Machine-learning estimates, not calculations

Q: What does ML-estimated HSE give for C at the O position neighboring Cd at the Hf position (C_O–Cd_Hf) in orthorhombic HfO2 [Pca21]?
A: The binding energy (positive if they attract) (C_O(+6) + Cd_Hf(-2) → C_O–Cd_Hf(+4)) is 3.49 eV.

Task: estimate the ML-HSE result for Be at the C position neighboring Sb at the Si position (Be_C–Sb_Si) in 4H-SiC [P63mc].
Answer: binding energy (positive if they attract) (Fermi level at the valence band's top) 0.63 eV

Task: estimate the surrogate r²SCAN result for Mo hopping between interstitial positions in hexagonal GaN [P63mc] (wurtzite, charge state +1).
Answer: migration barrier 1.31 eV

Q: What does ML-r²SCAN give for Al-vacancy-assisted migration of Al-site Re in rhombohedral Al2O3 [R-3c] (corundum, charge state +1)?
A: The migration barrier is 3.25 eV.

Q: What does ML-predicted HSE give for Cl at the O position neighboring interstitial Mn (Cl_O–Mn_i) in beta-Ga2O3 (remark: shallow levels aren't counted)?
A: The transition level below conduction band (+2/+1) is 1.05 eV.